Machine-learning estimates, not calculations

Task: estimate the ML-estimated r2SCAN+rVV10 result for Pm-3m YPt3(110) on Im-3m K(100).
Answer: W_sep 1.84 J m-2

Task: estimate the ML-estimated r2SCAN+rVV10 result for a film of TaNi2(110) on V3B4(110).
Answer: W_sep 4.96 J m-2